# Learned estimates of DFT results for known or invented materials (not first-principles results)

When Y4IrGa8 (Pmm2) is calculated with ML-r2SCAN, the reflection dip wavelength λ<sub>dip</sub> is 500 nm.